Estimated by a model fitted to DFT

Compound, Space group, System, Theory, Remark, Result
2H-WSe2, P63/mmc, Be on W's site next to Ta on W's site, estimated HSE, -, binding energy (positive if they attract) (between neutral defects) 0.59 eV
alpha-quartz SiO2, No. 154, K-Ga pair (K_i–Ga_O), ML-HSE, shallow levels aren't counted, transition level above valence band (+3/+2) 1.37 eV
bixbyite Y2O3, No. 206, "N diffusing interstitially, singly positive", ML-r²SCAN, -, migration barrier 1.84 eV
wurtzite AlN, -, Fe-Y pair (Fe_i–Y_Al), ML-HSE, -, binding energy (positive if they attract) (between neutral defects) 0.39 eV
ordered Hf0.5Zr0.5O2, No. 7, "Co-Fe pair (Co_i–Fe_Zr), an ordered alloy", estimated HSE, shallow levels aren't counted, transition level above valence band (+3/+2) 1 eV
wurtzite ZnO, P63mc, Mn on Zn's site next to Na on Zn's site, estimated HSE, -, binding energy (positive if they attract) (between neutral defects) 1.64 eV
baddeleyite-type HfO2, -, P-Ca pair (P_Hf–Ca_Hf), surrogate HSE, -, binding energy (positive if they attract) (Ca_Hf(0) + P_Hf(+1) + h⁺ → Ca_Hf–P_Hf(+2)) 1.17 eV
diamond-cubic Ge, Fd-3m, "vanadium (V, which isn't a vacancy) on Ge's site next to interstitial Li", ML-estimated HSE, shallow levels aren't counted, transition level above valence band (+2/0) 0.07 eV
diamond cubic Si, No. 227, N-Zn pair (N_i–Zn_Si), ML-HSE, -, binding energy (positive if they attract) (Fermi level at mid-gap) 1.57 eV
zinc-blende GaP, No. 216, O-Mg pair (O_i–Mg_Ga), ML-HSE, -, binding energy (positive if they attract) (between neutral defects) 0.29 eV
alpha-Al2O3, R-3c, Ta on Al's site next to interstitial O, ML-predicted HSE, -, binding energy (positive if they attract) (Ta_Al(0) + O_i(-2) → Ta_Al–O_i(-2)) 1.16 eV
wurtzite GaN, -, vacancy-W pair (Va_N–W_Ga), ML-predicted HSE, shallow levels aren't counted, transition level below conduction band (0/-1) 0.15 eV